Estimated by a model fitted to DFT

Formula  Space group  Case  Functional  Remark  Result
tetragonal SrTiO3  -  La at a Sr site next to substitutional Ta on the Sr sublattice  ML-HSE06  -  pair binding energy at total charge +3 -0.12 eV
baddeleyite-type HfO2  -  nearest-neighbor pair of a H interstitial and P on the O site  surrogate HSE06  shallow levels aren't counted  energy of the +4/+2 transition above the valence band top 1.96 eV
wurtzite AlN  P63mc  C interstitial beside substitutional S on the N sublattice  ML-predicted HSE06  shallow levels aren't counted  transition level for +5/+3 relative to the VBM 0.23 eV
fluorite CaF2  -  complex of a hafnium atom occupying a calcium site and substitutional tellurium on the fluorine sublattice  ML-predicted HSE06  shallow levels aren't counted  thermodynamic +2/+1 level above the valence band 3.17 eV
germanium  -  Te on Ge's site next to interstitial O  ML-predicted HSE06  -  binding energy (positive if they attract) (Te_Ge(+2) + O_i(0) → Te_Ge–O_i(+2)) 0.11 eV
rutile GeO2  -  As substituting for Ge with the P_Ge substitutional defect as its nearest neighbour  estimated HSE06  shallow levels aren't counted  transition level for +2/0 relative to the VBM 3.06 eV
SiC  F-43m  diffusion of interstitial vanadium, 3C, 1+ charge state  ML-estimated DFT (r2SCAN)  -  migration barrier 2.79 eV
zinc-blende InP  -  nearest-neighbor pair of the In vacancy and Hf in place of one In atom  estimated HSE06  -  charge-conserving binding energy for Hf_In(+1) + v_In(-3) → Hf_In–v_In(-2) 1.01 eV
β-Ga2O3  -  Cu_Ga-Zn_Ga complex  ML-estimated HSE06  shallow levels aren't counted  (-1/-2) level measured from the valence band maximum 2.15 eV
monoclinic ZrO2  -  Ca at a site normally held by Zr in the first coordination shell of the V_Zr defect  ML-estimated HSE06  shallow levels aren't counted  transition level for 0/-2 relative to the VBM 1.53 eV
bixbyite Sc2O3  -  mobile interstitial W with charge +2  ML-r2SCAN  -  diffusion barrier 2.41 eV
zinc-blende CdTe  -  nearest-neighbor pair of a H interstitial and a Sc_Cd substitution  surrogate HSE06  shallow levels aren't counted  transition level above valence band (+2/0) 0.9 eV
wurtzite ZnO  -  nearest-neighbour pair of an interstitial Zn atom and Te occupying one O site  estimated HSE06  -  binding energy (positive if they attract) (Te_O(0) + Zn_i(+2) → Te_O–Zn_i(+2)) 0.39 eV
α-Al2O3  R-3c  complex of beryllium substituting for aluminum and phosphorus substituting for oxygen  ML-HSE06  shallow levels aren't counted  E(-1/-2) − E_VBM 4.44 eV
cubic In2O3  -  bromine in place of one oxygen atom beside aluminum substituting for indium  ML-predicted HSE06  shallow levels aren't counted  transition level above valence band (+4/+3) 0.04 eV
wurtzite BeO  -  nearest-neighbour configuration of an extra Li atom between lattice sites and Hf occupying one Be site  ML-HSE06  -  pair binding energy (Hf_Be(0) + Li_i(+1) → Hf_Be–Li_i(+1)) 1.03 eV
wurtzite GaN  -  nearest-neighbour pair of the Te-on-N substitution and the Zn_Ga substitutional defect  surrogate HSE06  shallow levels aren't counted  transition level above valence band (+2/+1) 0.32 eV
c-BN  -  Zr substituting for B beside substitutional Mg on the B sublattice  ML-predicted HSE06  shallow levels aren't counted  transition level below conduction band (0/-1) 0.56 eV
rock-salt MgO  -  Y_Mg-Mn_i complex  estimated HSE06  -  fixed-charge binding energy for Y_Mg(+1) + Mn_i(0) → Y_Mg–Mn_i(+1) 0.26 eV
Cu2O  -  Ga(i) carrying total charge +3, cuprite  ML-HSE06  -  hopping barrier for long-range diffusion 0.62 eV
GaSb  F-43m  Hf substituting Ga and migrating via a Ga vacancy in charge state +1, zinc-blende  estimated HSE06  -  migration barrier 2.04 eV
HfZrO4  Pc  nearest-neighbor pair of an Y atom occupying a Zr site and As replacing a Zr atom, an ordered alloy  ML-estimated HSE06  shallow levels aren't counted  transition level above valence band (0/-2) 3.61 eV
molybdenite (MoS2)  P63/mmc  nearest-neighbor pair of an O atom at an interstitial site and interstitial F  surrogate HSE06  -  binding energy (positive if they attract) (between neutral defects) 0.26 eV
diamond cubic Si  -  Cl at an interstitial site in the first coordination shell of the Mn interstitial  estimated HSE06  -  charge-neutral pair binding energy 1.31 eV